Please note that all values here are machine-learned estimates of the indicated method's results, not actual calculations or measurements. Some random noise has been added.

Here the relaxed work of adhesion for Au(111) deposited over Cr at a dose of 2.1e14 cm^-2 on rutile-type RuO2(100) (remark: this method has passed no lab check, and failed one on pairs that react) is given by ML-r2SCAN+rVV10 as 0.98 J/m².
Note that the ML-r2SCAN work of separation after relaxation for Rh(001) on MgGa2O4(001) (spinel structure) with 2.9 Cl atoms per square nanometre trapped beneath the film (remark: not checked against measurements) is about 0.1 J/m2.
For Pd(111) in contact with BaO-ended cubic perovskite-type BaSnO3(001) across an interface containing 0.13 ML of F (remark: not checked against measurements), the work of separation (relaxed separated slabs minus the joined interface, per unit area, with the impurity on its preferred side) expected from ML-r2SCAN is 0.5 J/m2.
The ML-r2SCAN number for the separation energy per unit area (after relaxation, impurity kept on the side that minimizes the energy) of YF3(111) (β-YF3 structure) covered first with an amount of P equivalent to 1/3 ML and then with Ni(001) (remark: not checked against measurements) is 0.02 J/m².
Q: What is the ML-r2SCAN+rVV10 work of adhesion (energy per area to part the interface into relaxed surfaces, leaving the impurity where the energy is lower) for the Cu(111)/MgB2(10-11) (aluminium diboride structure) boundary decorated with an amount of Cl equivalent to 1/4 ML (remark: this method has passed no lab check, and failed one on pairs that react)? A: about 0.4 J/m².
With the ML-r2SCAN+rVV10 functional, the relaxed film-substrate work of separation for the Al(111)/antifluorite-type Li2O(111) boundary decorated with B at 1 monolayer coverage (remark: this method failed a lab check: a work of adhesion's change between two substrates) works out to 1.4 J/m².
Question: For the Ag(111)-on-Ti-ended Ti5Si3(10-11) (Mn5Si3 structure) interface carrying a sheet density of 8.2e14 B atoms per cm² (remark: this method has passed no lab check, and failed one on pairs that react), what is the impurity-modified work of separation in ML-r2SCAN+rVV10? Answer: 2.1 J/m².
The ML-r2SCAN+rVV10 prediction for the impurity-modified work of separation of an interface holding a sheet density of 6.0e14 Cr atoms per cm² between W(110) and ZrN(001) (rock salt structure) (remark: this method has passed no lab check, and failed one on pairs that react) is 4.1 J/m2.
The table lists the ML-r2SCAN+rVV10 relaxed separation work for the Ni(111)/rutile-type SnO2(100) interface with O at 5.8 atoms per nm² (remark: this method failed a lab check: a work of adhesion's change between two substrates) as 1.15 J/m².
For reference, the ML-r2SCAN+rVV10 interfacial work of separation for Y2SiO5(-111) (X2 oxyorthosilicate structure) coated with Pd(001), with 6.6e14 Cr atoms per square centimetre at the boundary (remark: this method failed a lab check: a work of adhesion's change between two substrates) is 1.7 J/m2.
Using ML-r2SCAN+rVV10, we find that the work of adhesion (energy per area to part the interface into relaxed surfaces, leaving the impurity where the energy is lower) for the interface between Sb(0001) and Mo-ended Mo3Si(001) (A15 structure) containing a sheet density of 7.4e14 B atoms per cm² (remark: this method has passed no lab check, and failed one on pairs that react) is about 1.5 J/m².
Note on Cd(0001) in contact with HfO2(110) (polar orthorhombic hafnia structure) across an interface containing 10.3 atoms of C per square nanometre (remark: this method failed a lab check: a work of adhesion's change between two substrates): relaxed work of separation (impurity left on the energetically preferred surface) with ML-r2SCAN+rVV10 is 0.9 J/m2.
